Estimates for ideal, clean interfaces

Q: What does surrogate r2SCAN+rVV10 give for a titanium monosilicide (001)/platinum (111) stack?
A: The work of separation (WoS) is 4.8 J/m².

Q: What does surrogate r2SCAN+rVV10 give for P63/mmc TiSe(10-10) on Pm-3n Mo3Si(100)?
A: The work of separation (WoS) is 2.49 J/m².